Machine-learning estimates, not calculations

L21 Co₂MnAl(100)/cubic TiN(100) was studied in ML-r2SCAN+rVV10, where its ideal work of separation equals 3.04 J/m2. cubic HfW₂(100)/tetragonal MgAs₄(100) was studied in ML-r2SCAN+rVV10 (remark: this method failed a lab check: work of separation), where its ideal work of separation equals 3.71 J/m2. P-6m2 LiPd(10-10) on P63/mmc AgAlO2(10-10) was studied in ML-r2SCAN+rVV10 (remark: this method failed a lab check: work of separation), where its ideal work of separation equals 1.54 J/m2. Within ML-r2SCAN+rVV10, P4/mmm MnAl(001) on Pm-3m BaSnO3(110) (remark: this method failed a lab check: work of separation) is found to have an ideal work of separation of 2.47 J/m2. orthorhombic ThS₂(100)/orthorhombic CaCl₂(110) was studied in ML-r2SCAN+rVV10, where its ideal work of separation equals 0.75 J/m2. Within ML-r2SCAN+rVV10, hexagonal ZrB₂(0001)/tetragonal Ta₃B₂(100) is found to have an ideal work of separation of 5.47 J/m2. tetragonal MoSi₂(001)/hexagonal Ru₇B₃(10-10) was studied in ML-r2SCAN+rVV10, where its ideal work of separation equals 4.59 J/m2. Within ML-r2SCAN+rVV10, cubic ZnSe(111)B/antifluorite Na₂O(111) is found to have an ideal work of separation of 1.18 J/m2.